Source of all values: a machine-learned model estimating the named method's output, not calculations or measurements. Some random noise has been added.

Property: binding energy (drop in energy from two distant neutral defects to one neutral pair); system: one C atom in place of a host O atom directly beside a single Zr interstitial in Hf0.5Zr0.5O2 in hafnia's polar orthorhombic form, with Hf and Zr in alternate (001) planes; estimated HSE06 value: 5.43 eV.
Based on estimated r2SCAN, the segregation energy (energy change on moving the dopant from inside the semiconductor to its most stable interface site) for one H atom in an interstitial position at the interface that Ge(111) forms with MoAl5 (remark: an idealized interface) is estimated at -1.0 eV.
Method: estimated r2SCAN; property: relaxed work of adhesion; structure: Ag(111) on C-ended tungsten carbide-type WC(0001) with N at a coverage of 0.71 ML where the two meet (remark: not checked against measurements); value: 1.00 J/m2.
If you need the pair binding energy (neutral charge states, negative if unbound) for α-quartz SiO2 containing substitutional Se on the O site and the Bi-on-O substitution as nearest neighbours, estimated HSE06 gives 0.2 eV.
Result for C at an interstitial site next to substitutional Hf on the Ge site in SiGe (F-43m), estimated HSE06 level, pair binding energy (neutral charge states, negative if unbound): 2.4 eV.
For P substituting for Ge sitting between the Ru (hcp) film and the Ge(001) surface (remark: an idealized interface), estimated r2SCAN gives the interface segregation energy (lowest-energy interface site minus semiconductor bulk site) as about -1.8 eV.
We consider a complex of a single O atom replacing N and the Br-on-N substitution at nearest-neighbour separation in Si3N4 (P63/m), for which the estimated HSE06 defect-pair binding energy (all species neutral, positive for attraction) is about 1.56 eV.
The value we adopt for the estimated r2SCAN bulk-to-interface transfer energy (dopant energy at the best interface site minus that in the semiconductor) of Te on a host lattice site at the buried interface of Pd5In3-covered Si(111) (remark: an idealized interface) is -1.64 eV.
The estimated HSE06 prediction for the sequential binding energy (energy with which the preformed neutral cluster holds one further neutral interstitial) of Na at an interstitial site trapped by the vacancy-dopant cluster B3V in Si is 3.3 eV.
The estimated HSE06 prediction for the neutral-interstitial binding energy of the Pd interstitial held at a vacancy with three N on neighbouring lattice sites in Si (Fd-3m) is 1.6 eV.
Method: estimated r2SCAN; property: segregation energy (best interface site versus semiconductor bulk, negative values favour pile-up); structure: the Zr interstitial at the interface of Au on Ge(001) (remark: an idealized interface); value: -3.78 eV.
For reference, the estimated HSE06 neutral complex binding energy for the vanadium adatom paired with a single Na atom replacing Te at nearest-neighbour distance in monolayer MoTe2 is about 0.79 eV.
Q: What is the estimated r2SCAN interface segregation energy (lowest-energy interface site minus semiconductor bulk site) for Ga at a site normally held by Si located at the Si(110)/Nb3Ga2 (relaxed from COD 1523839) boundary (remark: an idealized interface)? A: -0.76 eV.
Modelling the VRh (relaxed from COD 1523175)/Ge(111) heterointerface hosting the O interstitial (remark: an idealized interface) with estimated r2SCAN, one finds that the dopant segregation energy (positive if the dopant prefers the semiconductor interior to every interface site) is about -1.0 eV.
With exchange and correlation described by estimated r2SCAN+rVV10, the relaxed separation work (lower of the values for leaving the impurity on the film or on the substrate) for Na(110) on B-ended MoB2(0001) (rhombohedral MoB2 structure) with 4.2e14 atoms/cm² of Si between them (remark: this method has passed no lab check, and failed one on pairs that react) is about 1.7 J/m2.
